Neural-network predictions (not first-principles results):

ML-DFT (r2SCAN) predicts that Ta3Bi13H4 (Pmma) has an interband part of Im ε(ω) at a photon energy of 5 eV of 7.00.

ML-DFT (r2SCAN) predicts that Ba1 Ga4 Si2 (C2/m, #12) has an interband part of Im ε(ω) at a photon energy of 5 eV of 5.76.

ML-DFT (r2SCAN) predicts that Al1 Cu2 Pd3 (P-4m2, #115) has an interband part of Im ε(ω) at a photon energy of 5 eV of 5.40.

ML-DFT (r2SCAN) predicts that Al16 Co7 Fe1 Mn8 (P4/mmm, #123) has an interband part of Im ε(ω) at a photon energy of 5 eV of 9.2.

ML-DFT (r2SCAN) predicts that Mn3 Ta13 (Amm2, #38) has an interband part of Im ε(ω) at a photon energy of 5 eV of 13.7.

ML-DFT (r2SCAN) predicts that Ga3 In2 Pd1 (P63/mmc, #194) has an interband part of Im ε(ω) at a photon energy of 5 eV of 3.21.

ML-DFT (r2SCAN) predicts that Cs2 Cu1 Ir5 Na1 S9 (Amm2, #38) has an interband part of Im ε(ω) at a photon energy of 5 eV of 5.99.

ML-DFT (r2SCAN) predicts that Ba2 Ge1 In3 Si4 (P-4m2, #115) has an interband part of Im ε(ω) at a photon energy of 5 eV of 6.07.

ML-DFT (r2SCAN) predicts that Hf1 N3 Sc4 (Amm2, #38) has an interband part of Im ε(ω) at a photon energy of 5 eV of 6.48.

ML-r²SCAN+rVV10 gives Ce4 Ge1 Sc1 Te2 (P2/m, #10) an interband part of Im ε(ω) at a photon energy of 5 eV of 8.43.

ML-DFT (r2SCAN) predicts that Co1 Cu1 Ga1 Ni1 (F-43m, #216) has an interband part of Im ε(ω) at a photon energy of 5 eV of 7.96.

ML-r²SCAN+rVV10 gives Ba1 In1 P1 (Pnma, #62) an interband part of Im ε(ω) at a photon energy of 5 eV of 7.25.

ML-DFT (r2SCAN) predicts that Ti16BiAu3N4 (Cmcm) has an interband part of Im ε(ω) at a photon energy of 5 eV of 8.38.

ML-DFT (r2SCAN) gives Mn11Co4Ni4Pt3 (C2) an interband part of Im ε(ω) at a photon energy of 5 eV of 7.21.

ML-DFT (r2SCAN) predicts that La2 Rh4 Sb1 Sn3 (P-4m2, #115) has an interband part of Im ε(ω) at a photon energy of 5 eV of 8.05.

ML-DFT (r2SCAN) predicts that Ag1 Cu1 Sc1 (Cmcm, #63) has an interband part of Im ε(ω) at a photon energy of 5 eV of 8.21.

ML-DFT (r2SCAN) predicts that N3 Sc2 Si3 Ti4 (C2/c, #15) has an interband part of Im ε(ω) at a photon energy of 5 eV of 9.9.

ML-DFT (r2SCAN) predicts that Gd4 Ni1 Os1 Zn4 (P4/mmm, #123) has an interband part of Im ε(ω) at a photon energy of 5 eV of 7.02.

ML-DFT (r2SCAN) gives Sb1 Zr2 (C2/m, #12) an interband part of Im ε(ω) at a photon energy of 5 eV of 10.6.

ML-DFT (r2SCAN) gives Mg4Ru3Au2 (C2/m) an interband part of Im ε(ω) at a photon energy of 5 eV of 6.21.

ML-DFT (r2SCAN) gives Mn1 Pt2 Rh1 (P4/mmm, #123) an interband part of Im ε(ω) at a photon energy of 5 eV of 5.69.

ML-DFT (r2SCAN) predicts that Fe5Rh2Pd3 (I4/mmm) has an interband part of Im ε(ω) at a photon energy of 5 eV of 5.97.

ML-DFT (r2SCAN) gives VNbBi2 (P4/mmm) an interband part of Im ε(ω) at a photon energy of 5 eV of 10.7.

ML-DFT (r2SCAN) gives Bi2 Co1 Rh1 (P4/mmm, #123) an interband part of Im ε(ω) at a photon energy of 5 eV of 9.4.